Estimates, from a fitted model

For each compound: ML-estimated Young's modulus [GPa]; ML-estimated volume per atom V₀ [Å³]; ML-estimated modulus of compression [gigapascals]
Fm-3m Fe0.99N0.03O0.97: 142 10.14 158
Ca5NbN5: 126 16.21 98
K2As3: 26.0 31.8 18.7
Ba2Be2CoTe3Se6: 47.9 26.7 34.5
Co3B2: 289 8.62 251
Ca0.6Eu0.4B6: 258 10.00 155
Ta10.56Ni2.44: 214 16.73 208
Ni(FeB)2: 282 8.73 228
CuAlV: 184 13.54 135
KBiHBr3O10: 36.4 15.49 28.4
Sr2GeAs2: 71 27.5 48.1
Pt6Ni5: 224 13.31 235
Ta7P6: 293 16.03 203
TiCdSi0.12Ni1.88Sb2: 121 18.59 99
cobalt digermanide: 176 14.39 143
La2AlN3: 165 15.22 127
Ti3Al1.1Se0.05C1.75: 286 13.13 157
Ge2B6Rh21: 230 12.30 257
Zn0.96Cd0.04: 103 15.43 65
Co3Sb5Pd2Se5: 126 19.54 99
Gd9TaAu2O19: 165 14.05 144
arsenic(III) fluoride (C2/m): 17.3 16.37 9.7
Gd0.8Sc0.2GaO3: 205 11.83 179
Ni4Sb7.73Sn4.27: 105 22.8 76
GeS0.2O1.8: 76 14.80 52
Ta0.9Ir0.1C: 443 11.11 325
TiZnCu2: 139 13.42 126
TiGeO4: 262 10.06 215
Y3MgV2P3O18: 137 12.06 118
WC0.9O0.1: 526 10.67 384
Ti0.84V0.16C: 467 10.21 247
Mo0.33Fe0.268Ni0.067Ga0.335: 220 13.77 185